Estimates, from a fitted model

# ML-estimated elastic stiffness c_44 [GPa]; ML-estimated shear modulus G [GPa]; ML-estimated formation enthalpy [eV per atom]; ML-estimated atomic volume [Å^3]; ML-estimated coefficient of thermal conductivity [W/(m K)]
Ge0.9977C0.0023 (Fm-3m) | 46.3 45 0.10 20.5 31.5
Mn0.64Fe0.36 (Fm-3m) | 121 80 -0.04 12.13 13.3
TbB10Ir8 | 90 90 -0.42 11.07 10.3
Mg0.9Rh0.1 | 28.0 25 -0.15 21.3 38.2
Ba2Yb2H4Ru2O11 | 34.6 35 -2.18 12.09 2.38
SeO (selenium monoxide) | 11.8 11 -0.55 18.76 3.74
AlCu2P | 57 49 -0.32 13.95 40.3
Sr5SiH4O5 | 34.7 35 -2.19 15.35 1.63
SbF5 (antimony(V) fluoride) | 10.1 14 -2.26 15.06 2.57
Fe0.799Co0.141O | 51 53 -1.49 10.12 4.05
NdPSe4 (I-4) | 19.5 16 -1.03 26.9 1.26
Cu2.6992Fe0.25Al0.9088Be0.142 (Fm-3m) | 72 55 -0.14 12.36 35.0
Ce0.09Gd0.91 | 22.9 21 -0.09 33.3 5.4
Mg0.3Fe0.7O | 71 68 -1.95 9.90 6.1
K3LiCr2O8 | 13.3 14 -2.08 15.73 1.76
S0.08W0.92O3 (P6/mmm) | 54 90 -2.08 14.36 7.5